Estimates, from a fitted model

Columns: ML-estimated electrical resistivity [μΩ·cm]; ML-estimated enthalpy of formation ΔH_f [eV/atom]; ML-estimated highest zone-center phonon frequency [cm⁻¹]; ML-estimated volume per atom [Å³]; ML-estimated bulk modulus [gigapascals]
CaRuSe3 359, -0.97, 260, 21, 73
YbSi2Os [Cmcm, orthorhombic] 160, -0.67, 423, 16.8, 150
Ce2.7La0.3InF0.934N0.025 104, -1.38, 272, 27, 58
Dy4PdSi 175, -0.69, 254, 25, 66
Mg5Ga2O4 39.1, -2.15, 552, 12.6, 104
Ge2Re2Sm 128, -0.44, 277, 17.9, 152
LaCrSi3 122, -0.54, 426, 17.5, 99
Ga2Pd0.75Pt0.25 19.4, -0.53, 213, 16.8, 117
Ti2Al0.7I0.3C 47.0, -0.81, 634, 14.3, 142
EuAgGe 141, -0.58, 178, 23, 62
Gd0.95Tb0.05 155, -0.08, 124, 33, 37.9
NaTa2O4 124, -2.68, 720, 12.2, 156
Sc3Sb2Te [C2/m] 41.9, -1.22, 233, 25, 63
Ce2.25La0.75InO0.87 73, -1.41, 285, 26, 64
SrMn4Ni3Sn4 147, -0.29, 238, 18.4, 74
Zr2Ni3S2 133, -1.06, 367, 14.7, 145
Cu2CoGa 15.0, -0.12, 264, 12.0, 153
Sn3Se4 188, -0.41, 189, 27, 34.6
La2Ta2Al 140, -0.12, 298, 25, 79
Eu3LuMg15AlPt 48.4, -0.23, 275, 25, 40.1
CeB2N2 71, -1.28, 1375, 11.0, 165
Na2SrB2Ru3 58, -0.11, 719, 19.7, 60
Sc2ZrO3 91, -3.30, 560, 12.2, 168
Tb2YB6C3 44.1, -0.59, 1367, 11.1, 151
In0.63Co0.37Sb 67, -0.13, 219, 24, 74
Sc7Se3 138, -1.18, 277, 21, 76
As3Nb2 244, -0.62, 300, 18.0, 144
SrBi2 73, -0.67, 118, 33, 40.4
Yb3C5 [P-62m, hexagonal] 118, -0.32, 1325, 13.8, 104
Hf4Ti2O 73, -0.92, 496, 18.0, 138
Ni2B7 36.5, -0.12, 1027, 7.5, 235
YAg2Pb [Fm-3m] 28.5, -0.39, 139, 22, 73